Task: estimate the ML-r2SCAN result for Li2VF6 [P2/m].
Answer: shear modulus 26.1 GPa